Please note that all values here are machine-learned estimates of the indicated method's results, not actual calculations or measurements. Some random noise has been added.

Surrogate HSE06 predicts the binding energy (separated minus paired, all defects neutral) for H on the O sublattice immediately neighbouring W at a site normally held by Al in θ-Al2O3 to be about -0.4 eV.
The value we adopt for the surrogate HSE06 defect-defect binding energy of C on the S sublattice with Bi at a site normally held by S as its nearest neighbour in monolayer WS2 (remark: all defects neutral) is 1.0 eV.
For the binding energy (separated minus paired, all defects neutral) of P occupying one N site with Ta on the Si sublattice as its nearest neighbour in β-Si3N4, surrogate HSE06 yields about 0.8 eV.
Within surrogate HSE06, the neutral complex binding energy for rutile TiO2 containing H at an interstitial site and the Ti interstitial as nearest neighbours comes to -0.05 eV.
